Estimated by a model fitted to DFT

[surrogate r2SCAN+rVV10] Fm-3m Ag(100) on P63/m Nb3S4(10-10): work per unit area to separate the interface into two free surfaces = 1.47 J m⁻²
[surrogate r2SCAN+rVV10] P63mc Ru7B3(10-10) on Pnma Sr3SiO(010) (remark: this method failed a lab check: work of separation): work per unit area to separate the interface into two free surfaces = 2.39 J m⁻²
[surrogate r2SCAN+rVV10] tetragonal PaAs2 (001) covered by bcc molybdenum (110): work per unit area to separate the interface into two free surfaces = 3.08 J m⁻²
[surrogate r2SCAN+rVV10] Pbcn MgTe2O5(001) on Pnma GeS(001): work per unit area to separate the interface into two free surfaces = 0.28 J m⁻²
[surrogate r2SCAN+rVV10] Cmcm YSi(111) on P4/mmm MnAl(001): work per unit area to separate the interface into two free surfaces = 2.72 J m⁻²
[surrogate r2SCAN+rVV10] interface between calcium (001) and yttrium tantalate (010) (remark: this method failed a lab check: a work of adhesion's change between two substrates): reversible work per unit area to separate the interface into two free surfaces = 1.05 J m⁻²
[surrogate r2SCAN+rVV10] rhombohedral RbLaS2 (10-14) covered by fcc gold (100) (remark: this method failed a lab check: work of separation): work per unit area to separate the interface into two free surfaces = 0.93 J m⁻²
[surrogate r2SCAN+rVV10] P63/mmc Ti2AlN(0001) on P63/mmc Ti3Al(20-21): work per unit area to separate the interface into two free surfaces = 4.58 J m⁻²
[surrogate r2SCAN+rVV10] cubic TbHg (100) covered by orthorhombic cobalt monoboride (210): work per unit area to separate the interface into two free surfaces = 3.38 J m⁻²
[surrogate r2SCAN+rVV10] Fm-3m YSe(100) on I4/mcm Co2B(101): work per unit area to separate the interface into two free surfaces = 2.68 J m⁻²
[surrogate r2SCAN+rVV10] orthorhombic potassium peroxide (010) covered by cubic lithium antimonide (110): work per unit area to separate the interface into two free surfaces = 0.52 J m⁻²
[surrogate r2SCAN+rVV10] antiperovskite Sr3BiN (110) covered by cubic copper tantalum sulfide (110): work per unit area to separate the interface into two free surfaces = 1.51 J m⁻²